# Output of a DFT surrogate for known or invented materials

compound, symmetry, system, functional, remark, charge-state transition level (1+/0) referenced to the VBM [eV]
Rb2B2Se7, No. 15, B interstitial, ML-r2SCAN+rVV10 with HSE06 band edges, further charges may be stable, 0.92
ScIn7Sb7As, No. 81, substitutional Bi on the In site, ML-HSE, further charges may be stable, 0.53
SbSe2, No. 12, substitutional Cl on the Se site, ML-HSE, further charges may be stable, 1.13
bismuth indate, No. 148, substitutional Sr on the In site, ML-r2SCAN+rVV10 with HSE06 band edges, further charges may be stable, 0.50
Cs3GaAs2, No. 14, As antisite on the Ga site, ML-HSE, further charges may be stable, 0.36
Ca3Ge4, No. 176, substitutional Mn on the Ge site, ML-HSE, further charges may be stable, 0.10
RbTmO2, No. 166, substitutional F on the O site, ML-HSE, further charges may be stable; 4f levels left out, 5.22
TaVO5, No. 14, substitutional F on the O site, ML-HSE, further charges may be stable, 3.04
TlTaS3, No. 62, substitutional Pb on the Tl site, ML-r2SCAN with HSE06 band edges, further charges may be stable, 1.07
burnt lime, No. 225, substitutional F on the O site, ML-r2SCAN with HSE06 band edges, further charges may be stable, 5.31
CeSnO4, No. 65, H interstitial defect, ML-r2SCAN with HSE06 band edges, further charges may be stable, 2.66
MgSeO4, Cmcm, interstitial H, ML-HSE, further charges may be stable, 3.56